Machine-learning estimates, not calculations

ML-predicted r2SCAN+rVV10 predicts that CsCl-type TiTc (110) grown on hexagonal Hf₂S (101̄2) has a work of separation of 3.61 J/m². ML-predicted r2SCAN+rVV10 gives NiGe (011) with a Co (0001) overlayer (remark: this method has passed no lab check, and failed one on pairs that react) a work of separation of 2.96 J/m². ML-predicted r2SCAN+rVV10 gives trigonal HfTe₂ (0001) grown on rhombohedral CrBr₃ (0001) (remark: this method failed a lab check: work of separation) a work of separation of 0.2 J/m². ML-predicted r2SCAN+rVV10 gives tetragonal TaO₂ (100) grown on cubic RuGe (100) (remark: this method failed a lab check: work of separation) a work of separation of 1.83 J/m². ML-predicted r2SCAN+rVV10 predicts that inverse perovskite Ti₃AlN (110) grown on orthorhombic Ru₂Si (100) has a work of separation of 6.3 J/m². ML-predicted r2SCAN+rVV10 predicts that β-Co (100) grown on PuBr3-type DyCl₃ (010) (remark: this method failed a lab check: work of separation) has a work of separation of 0.73 J/m². ML-predicted r2SCAN+rVV10 predicts that H-phase Ti₂AlN (0001) grown on orthorhombic K₂PtS₂ (011) (remark: this method failed a lab check: work of separation) has a work of separation of 1.77 J/m². ML-predicted r2SCAN+rVV10 predicts that Im-3m Na(110) on Fm-3m BaF2(110) (remark: this method failed a lab check: work of separation) has a work of separation of 0.34 J/m². ML-predicted r2SCAN+rVV10 gives tetragonal NbRu (110) grown on orthorhombic Ni₃B (010) a work of separation of 5.24 J/m². ML-predicted r2SCAN+rVV10 predicts that C15 PrPt₂ (110) grown on orthorhombic perovskite GdGaO₃ (100) (remark: this method failed a lab check: work of separation) has a work of separation of 2.19 J/m². ML-predicted r2SCAN+rVV10 predicts that Fm-3m SrCl2(111) on Cccm SrGa2Te4(010) has a work of separation of 0.27 J/m². ML-predicted r2SCAN+rVV10 gives trigonal Li₂ZrF₆ (101̄0) grown on orthorhombic SrSi₆N₈ (100) a work of separation of 1.71 J/m². ML-predicted r2SCAN+rVV10 gives Pm-3m ScPd3(111) on R-3m Ba3V2O8(0001) (remark: this method failed a lab check: work of separation) a work of separation of 1.01 J/m². ML-predicted r2SCAN+rVV10 gives tetragonal CuGaSe₂ (110) grown on B3 BeTe (110) a work of separation of 1.15 J/m². ML-predicted r2SCAN+rVV10 predicts that hexagonal Cr₂AlC (0001) grown on face-centered cubic Pt (100) has a work of separation of 5.94 J/m². ML-predicted r2SCAN+rVV10 predicts that C2/m Al2O3(100) on Pm-3m RbGeI3(110) has a work of separation of 0.21 J/m². ML-predicted r2SCAN+rVV10 gives tetragonal Dy₂O₂Te (103) grown on cubic InAs (110) a work of separation of 0.58 J/m². ML-predicted r2SCAN+rVV10 predicts that hexagonal VP (101̄0) grown on face-centered cubic Al (100) has a work of separation of 2.14 J/m². ML-predicted r2SCAN+rVV10 predicts that rhombohedral KHoS₂ (101̄1) grown on rhombohedral NiCl₂ (0001) has a work of separation of 0.22 J/m². ML-predicted r2SCAN+rVV10 predicts that orthorhombic LaRh (010) grown on cubic YB₆ (110) has a work of separation of 3.06 J/m². ML-predicted r2SCAN+rVV10 predicts that Fm-3m HfO2(111) on I-42d MgGeAs2(100) has a work of separation of 0.95 J/m². ML-predicted r2SCAN+rVV10 predicts that P63/mmc Cr2AlC(0001) on Pm-3m AuZn(111) has a work of separation of 3.45 J/m². ML-predicted r2SCAN+rVV10 gives hexagonal Ta₂GaC (0001) grown on orthorhombic Cu₃Sn (001) a work of separation of 3.67 J/m². ML-predicted r2SCAN+rVV10 predicts that F-43m ErNiSb(110) on Fm-3m SnF3(110) has a work of separation of 2.07 J/m². ML-predicted r2SCAN+rVV10 gives RuO₂ (100) with an Ag (001) overlayer (remark: this method has passed no lab check, and failed one on pairs that react) a work of separation of 1.31 J/m². ML-predicted r2SCAN+rVV10 gives Pu2C3-type Y₂C₃ (100) grown on orthorhombic CsPbBr₃ (010) (remark: this method failed a lab check: work of separation) a work of separation of 1.35 J/m². ML-predicted r2SCAN+rVV10 gives hexagonal NbN (101̄0) grown on hexagonal InN (112̄0) (remark: this method failed a lab check: work of separation) a work of separation of 1.08 J/m². ML-predicted r2SCAN+rVV10 gives Al-terminated Ta₂AlC (0001) with a Cu₃Au (111) overlayer (remark: this method has passed no lab check, and failed one on pairs that react) a work of separation of 3.26 J/m². ML-predicted r2SCAN+rVV10 gives rhombohedral LaAlO₃ (112̄0) grown on cubic TbNiSb (110) a work of separation of 1.49 J/m². ML-predicted r2SCAN+rVV10 gives cubic CuI (110) grown on tetragonal Tb₂O₂Te (103) a work of separation of 0.56 J/m². ML-predicted r2SCAN+rVV10 predicts that Pnma Co2Si(100) on P63mc MgTe(10-10) (remark: this method failed a lab check: work of separation) has a work of separation of 1.52 J/m². ML-predicted r2SCAN+rVV10 gives Im-3m Cs(111) on R-3m RbLaS2(0001) (remark: this method failed a lab check: work of separation) a work of separation of 0.52 J/m².